NdAlO3 (0 1 0) (Pnma), from the bulk band edges
functional: ML-HSE06
remark: 4f levels left out
ionisation energy: 6.0 eV

MgZr2Nb6N2 (P-1)
functional: ML-r2SCAN
plasma frequency ωp: 2.7 eV

SrAl3C2N (P63/mmc)
functional: ML-r2SCAN
shear elastic modulus: 116 GPa

W, Ti at infinite dilution
functional: ML-r2SCAN
impurity solution energy relative to its pure element: -0.7 eV

Sr2Ca2PaNbO8 (0 1 0) (Pbam)
functional: ML-r2SCAN
vacuum work function: 2.5 eV

Hf4TlIn3Ru8 (Fm-3m)
functional: ML-HSE06
estimated bandgap: 0.0 eV

Mg8Be21Cd3S32 (P422)
functional: ML-HSE06 with spin-orbit coupling
estimated bandgap: 3.9 eV

Mg2Pd5Si3 (Cmc21), Mg/Si site exchange, charge: 0
functional: ML-r2SCAN
total energy change on exchanging the positions of two nearby atoms: 0.7 eV

ErZn12/InP(100)
functional: ML-r2SCAN with HSE06 band edges
remark: this method failed a lab check; 4f levels left out
Schottky barrier Φn: 0.2 eV

BaOs12Si10As2 (P4/mmm)
functional: ML-r2SCAN
shear elastic modulus: 101 GPa

In0.9375Al0.0625As/AlSb on In0.375Al0.625Sb(001)
functional: ML-HSE06 with spin–orbit coupling
remark: this method failed a lab check
VBO (In0.9375Al0.0625As − AlSb): -0.1 eV

LaRh2/3C-SiC(100)
functional: ML-r2SCAN with HSE06 band edges
remark: this method failed a lab check
Schottky barrier Φn: 0.7 eV

Y2FeCuGa4 (Amm2)
functional: ML-r2SCAN
bulk modulus B0: 91 GPa

SrGd2Al2Co2 (Cmmm)
functional: ML-r2SCAN
bulk modulus B0: 46 GPa

SnVO3F (Pca21)
functional: ML-r2SCAN+rVV10
estimated bandgap: 0.7 eV

Rh2AsO6 (Pnnm)
functional: ML-HSE06
estimated bandgap: 0.0 eV